Estimated by a model fitted to DFT

Compound	Case	Functional	Binding energy Eb (Fermi energy at the valence band edge, isolated defects minus complex) [eV]
4H-silicon carbide	defect pair of Au on the C site and Ga on the Si site	ML-estimated HSE	1.46